Machine-learning estimates, not calculations

Q: What does ML-estimated r2SCAN+rVV10 give for P4/nmm InBi(102) on Pmmn Cu3Al(100)?
A: The interface separation energy is 1.16 J/m2.

Q: What does ML-estimated r2SCAN+rVV10 give for YIr<sub>2</sub>(111) (Fd-3m) with an YRh<sub>2</sub>(111) (Fd-3m) overlayer?
A: The interface separation energy is 4.95 J/m2.

Q: What does ML-estimated r2SCAN+rVV10 give for CoB(210) (Pnma) with a SrPd<sub>2</sub>(100) (Fd-3m) overlayer?
A: The interface separation energy is 2.88 J/m2.

Q: What does ML-estimated r2SCAN+rVV10 give for MnGa(001) (P4/mmm) with a Ti<sub>2</sub>InN(10-10) (P6<sub>3</sub>/mmc) overlayer?
A: The interface separation energy is 2.05 J/m2.

Task: estimate the ML-estimated r2SCAN+rVV10 result for RbAgO(110) (I4/mmm) with a Sb<sub>2</sub>Te(0001) (P-3m1) overlayer (remark: this method failed a lab check: work of separation).
Answer: interface separation energy 0.31 J/m2

Q: What does ML-estimated r2SCAN+rVV10 give for CaSnO<sub>3</sub>(100) (Pnma) with a Mg(0001) (P6<sub>3</sub>/mmc) overlayer (remark: this method failed a lab check: work of separation)?
A: The interface separation energy is 2.37 J/m2.

Task: estimate the ML-estimated r2SCAN+rVV10 result for P6422 TaSi2(10-11) on P63/mmc Dy(0001).
Answer: interface separation energy 3.25 J/m2

Q: What does ML-estimated r2SCAN+rVV10 give for Hf<sub>3</sub>Ge(100) (P4<sub>2</sub>/n) with a ZrW<sub>2</sub>(100) (Fd-3m) overlayer?
A: The interface separation energy is 4.94 J/m2.

Task: estimate the ML-estimated r2SCAN+rVV10 result for NbBO<sub>4</sub>(110) (I4<sub>1</sub>/amd) with a GeO<sub>2</sub>(100) (P4<sub>2</sub>/mnm) overlayer.
Answer: interface separation energy 1.51 J/m2

Task: estimate the ML-estimated r2SCAN+rVV10 result for SnS<sub>2</sub>(0001) (P-3m1) with an AgAlO<sub>2</sub>(10-10) (P6<sub>3</sub>/mmc) overlayer.
Answer: interface separation energy 0.32 J/m2

Task: estimate the ML-estimated r2SCAN+rVV10 result for P63/mmc InGaO3(0001) on Fm-3m Xe(111).
Answer: interface separation energy 0.17 J/m2

Task: estimate the ML-estimated r2SCAN+rVV10 result for ZrW<sub>2</sub>(111) (Fd-3m) with an Er(0001) (P6<sub>3</sub>/mmc) overlayer.
Answer: interface separation energy 4 J/m2

Q: What does ML-estimated r2SCAN+rVV10 give for HfSe<sub>3</sub>(001) (P2<sub>1</sub>/m) with a MoSi<sub>2</sub>(001) (I4/mmm) overlayer (remark: this method failed a lab check: work of separation)?
A: The interface separation energy is 0.85 J/m2.

Task: estimate the ML-estimated r2SCAN+rVV10 result for DyNiSb(110) (F-43m) with a PbTe(110) (Fm-3m) overlayer.
Answer: interface separation energy 1.54 J/m2

Task: estimate the ML-estimated r2SCAN+rVV10 result for CaNb<sub>2</sub>O<sub>4</sub>(011) (Pbcm) with a TiS<sub>3</sub>(001) (P2<sub>1</sub>/m) overlayer.
Answer: interface separation energy 1.32 J/m2

Task: estimate the ML-estimated r2SCAN+rVV10 result for Y<sub>2</sub>Ti<sub>2</sub>O<sub>7</sub>(100) (Fd-3m) with a SiO<sub>2</sub>(001) (I-42d) overlayer.
Answer: interface separation energy 2.05 J/m2